- tetragonal CdIn2SiN4 (I-42m, #121): ML-r²SCAN and HSE06 static permittivity 11.3
- Zn0.56Hf0.44O0.705N0.49 glass: ML-r²SCAN+rVV10 (remark: a learned potential made the glass) density 7.91 g/cm³